{"formula": "orthorhombic Al4 Ca3 Ge4", "sg": "#71", "xc": "ML-r²SCAN", "imaginary part of the dielectric constant due to interband transitions at 3 eV": 22.3}
{"formula": "TaTi6Be4W", "sg": "I4/mcm", "xc": "ML-r²SCAN", "imaginary part of the dielectric constant due to interband transitions at 3 eV": 16.8}
{"formula": "tetragonal Au9 Ge2 In1", "sg": "#123", "xc": "ML-r²SCAN", "imaginary part of the dielectric constant due to interband transitions at 3 eV": 10.1}
{"formula": "CaHf4Al", "sg": "C2/m", "xc": "ML-r²SCAN", "imaginary part of the dielectric constant due to interband transitions at 3 eV": 14.0}